Predictions of a model fitted to DFT for known or invented materials (not first-principles results).

a HfZr2P4(130) slab [Cmcm, No. 63] was studied in ML-r2SCAN+rVV10, where its γ_surf equals 1.3 J m-2.
Within ML-r²SCAN, a MoAlB(010) slab [Cmcm, No. 63] is found to have a γ_surf of 2.0 J m-2.
Within ML-r²SCAN, the (13-1) surface of MgTa11Si24 [C2] is found to have a γ_surf of 2.1 J m-2.
a Sc2UTe(100) slab [Pbcm, No. 57] was studied in ML-r2SCAN+rVV10, where its γ_surf equals 1.1 J m-2.